OsAl₂(110)/Ag₂SO₄(001) stack
functional: ML-r²SCAN+rVV10 with HSE06 band edges
valence offset (film less substrate): 2.2 eV